Estimates for ideal, clean interfaces

cubic ZrRh<sub>3</sub>(100) grown on trigonal MgBr<sub>2</sub>(0001)
functional: surrogate r²SCAN+rVV10
remark: this method failed a lab check: work of separation
W<sub>sep</sub>: 0.47 J m⁻²

tetragonal Hf<sub>5</sub>Te<sub>4</sub>(110) grown on tetragonal MnGa(001)
functional: surrogate r²SCAN+rVV10
W<sub>sep</sub>: 1.88 J m⁻²

tetragonal TaRu(101) grown on orthorhombic FeAl<sub>3</sub>Si<sub>2</sub>(001)
functional: surrogate r²SCAN+rVV10
W<sub>sep</sub>: 3.88 J m⁻²

orthorhombic IrSi(101) grown on rhombohedral SrCN<sub>2</sub>(11-20)
functional: surrogate r²SCAN+rVV10
remark: this method failed a lab check: work of separation
W<sub>sep</sub>: 0.79 J m⁻²

tetragonal MoSi<sub>2</sub>(001) grown on tetragonal SnO<sub>2</sub>(100)
functional: surrogate r²SCAN+rVV10
remark: this method failed a lab check: work of separation
W<sub>sep</sub>: 2.09 J m⁻²

trigonal NiTe<sub>2</sub>(0001) grown on cubic PrH<sub>2</sub>(110)
functional: surrogate r²SCAN+rVV10
W<sub>sep</sub>: 1.32 J m⁻²

P6/mmm LaCu2(0001) on P63/mmc Tm(0001)
functional: surrogate r²SCAN+rVV10
W<sub>sep</sub>: 3.05 J m⁻²

cubic KBr(100) grown on rhombohedral AgScO<sub>2</sub>(01-12)
functional: surrogate r²SCAN+rVV10
W<sub>sep</sub>: 0.44 J m⁻²